Sm3AsO7 in Cmcm, (1 1 0) slab by ML-r²SCAN → surface energy per unit area 1.1 J/m²
RhPd2Au in R-3m, pair of Pd_Au and Au_Pd antisite defects, charge: 0 by ML-r²SCAN → formation energy of a pair of neighbouring anti-site defects 0.2 eV
InLu7N8 in Cm, V_N center by ML-DD-RSH-CAM (remark: further charges may be stable) → (+/0) level relative to the valence band maximum 1.9 eV
4H-CdBr2 (0001) [4H polytype]/tetragonal CuAu (001) by ML-r2SCAN+rVV10 (remark: this method failed a lab check) → W_sep 0.6 J/m²
ruthenium in nickel at 900 K by ML-r²SCAN → grain boundary segregation free energy -0.2 eV
cubic RuAl (110)/α-GaF3 (11-20), fit 2 by ML-r2SCAN+rVV10 (remark: this method failed a lab check) → W_sep 1.2 J/m²
Nb4ZnC2 in Cmcm by ML-r²SCAN → electrical resistivity at 300 K 48 μΩ cm
amorphous (SnO2)0.89(Al2O3)0.047(ZnO)0.063 by ML-r²SCAN (remark: a learned potential made the glass) → ε(0) 14